Estimated by a model fitted to DFT

According to surrogate hybrid DFT (HSE06), a nickel-on-zinc substitution next to a sodium interstitial in zinc-blende ZnS in #216 has a binding energy (positive if they attract) (Ni_Zn(-1) + Na_i(+1) → Ni_Zn–Na_i(0)) of 0.62 eV. At the ML-estimated hybrid DFT (HSE06) level, P on N's site next to interstitial Na in wurtzite AlN in P63mc shows a binding energy (positive if they attract) (Fermi level at mid-gap) of 0.19 eV. According to surrogate hybrid DFT (HSE06), an indium-on-silicon substitution next to a tantalum-on-silicon substitution in disilicon dinitride oxide (Si2N2O) in #36 has a binding energy (positive if they attract) (between neutral defects) of 4.29 eV. According to ML-hybrid DFT (HSE06), a niobium-on-boron substitution next to a boron monovacancy in hexagonal boron nitride has a binding energy (positive if they attract) (Nb_B(0) + v_B(-3) → Nb_B–v_B(-3)) of 2.57 eV. According to ML-estimated hybrid DFT (HSE06), Fe on Si's site next to interstitial F in α-quartz SiO2 in P3221 has a binding energy (positive if they attract) (Fe_Si(+1) + F_i(0) → Fe_Si–F_i(+1)) of 0.92 eV. At the surrogate hybrid DFT (HSE06) level, a niobium-on-lanthanum substitution next to a beryllium interstitial in hexagonal lanthana shows a binding energy (positive if they attract) (Nb_La(-2) + Be_i(0) → Nb_La–Be_i(-2)) of 0.82 eV. According to ML-predicted hybrid DFT (HSE06), a carbon-on-oxygen substitution next to an indium-on-hafnium substitution in ordered Hf0.5Zr0.5O2 in #7 (alloy with ordered site occupancy) has a binding energy (positive if they attract) (C_O(+4) + In_Hf(-1) → C_O–In_Hf(+3)) of 1.35 eV. At the ML-predicted hybrid DFT (HSE06) level, an iron-on-hafnium substitution next to an yttrium-on-hafnium substitution in polar orthorhombic hafnia in #29 shows a binding energy (positive if they attract) (Fe_Hf(+1) + Y_Hf(+1) → Fe_Hf–Y_Hf(+2)) of 0.24 eV. At the ML-predicted hybrid DFT (HSE06) level, C on As's site next to Zr on Ga's site in zinc-blende GaAs in F-43m shows a binding energy (positive if they attract) (Fermi level at the valence band's top) of 0.49 eV. At the estimated hybrid DFT (HSE06) level, a beryllium-on-molybdenum substitution next to a sulfur monovacancy in 2H-molybdenum disulphide in #194 shows a binding energy (positive if they attract) (Fermi level at mid-gap) of 1.17 eV. According to ML-hybrid DFT (HSE06), a copper interstitial next to a fluorine interstitial in wurtzite gallium nitride in #186 has a binding energy (positive if they attract) (Cu_i(+1) + F_i(-1) → Cu_i–F_i(0)) of 0.92 eV. According to estimated hybrid DFT (HSE06), a tantalum-on-aluminum substitution next to an aluminum monovacancy in α-aluminum oxide has a binding energy (positive if they attract) (between neutral defects) of 9.94 eV. At the ML-estimated hybrid DFT (HSE06) level, a calcium-on-gallium substitution next to a silicon-on-indium substitution in IGZO (InGaZnO4) in #10 (alloy with ordered site occupancy) shows a binding energy (positive if they attract) (Fermi level at the valence band's top) of 0.44 eV. According to estimated hybrid DFT (HSE06), La on Si's site next to interstitial Cl in ZrSiO4 in I41/amd has a binding energy (positive if they attract) (La_Si(+1) + Cl_i(+2) → La_Si–Cl_i(+3)) of 0.33 eV. At the ML-estimated hybrid DFT (HSE06) level, a silicon-on-oxygen substitution next to a nickel interstitial in cubic scandia in #206 shows a binding energy (positive if they attract) (Si_O(+1) + Ni_i(+1) → Si_O–Ni_i(+2)) of 1.25 eV. At the ML-hybrid DFT (HSE06) level, a molybdenum-on-gallium substitution next to a phosphorus-on-gallium substitution in beta-gallium(III) oxide shows a binding energy (positive if they attract) (Mo_Ga(+3) + P_Ga(+2) → Mo_Ga–P_Ga(+5)) of -1.65 eV. At the ML-predicted hybrid DFT (HSE06) level, Mg on Ga's site next to Ti on Ga's site in zinc-blende GaP in F-43m shows a binding energy (positive if they attract) (Mg_Ga(-1) + Ti_Ga(0) → Mg_Ga–Ti_Ga(-1)) of 0.07 eV. According to surrogate hybrid DFT (HSE06), Ba on Ce's site next to interstitial C in ceria (CeO2) in Fm-3m has a binding energy (positive if they attract) (Ba_Ce(-2) + C_i(-1) → Ba_Ce–C_i(-3)) of 0.15 eV. At the ML-estimated hybrid DFT (HSE06) level, Ga on Zr's site next to Na on Zr's site in monoclinic ZrO2 in P21/c shows a binding energy (positive if they attract) (Ga_Zr(-1) + Na_Zr(-3) → Ga_Zr–Na_Zr(-4)) of -0.18 eV. According to surrogate hybrid DFT (HSE06), an iron interstitial next to a hydrogen interstitial in hafnon (hafnium silicate) has a binding energy (positive if they attract) (between neutral defects) of 2.13 eV. According to ML-hybrid DFT (HSE06), a molybdenum-on-zinc substitution next to a fluorine interstitial in zinc-blende ZnSe has a binding energy (positive if they attract) (Mo_Zn(+1) + F_i(-1) → Mo_Zn–F_i(0)) of 0.65 eV. At the surrogate hybrid DFT (HSE06) level, a substitutional tellurium atom next to a carbon interstitial in diamond-cubic germanium shows a binding energy (positive if they attract) (Fermi level at the valence band's top) of 0.29 eV. At the estimated hybrid DFT (HSE06) level, a substitutional silver atom next to a substitutional carbon atom in c-silicon shows a binding energy (positive if they attract) (Ag_Si(0) + C_Si(0) → Ag_Si–C_Si(0)) of 0.77 eV. At the ML-predicted hybrid DFT (HSE06) level, a potassium-on-carbon substitution next to an oxygen interstitial in 4H-silicon carbide shows a binding energy (positive if they attract) (K_C(+2) + O_i(0) → K_C–O_i(+2)) of 2 eV.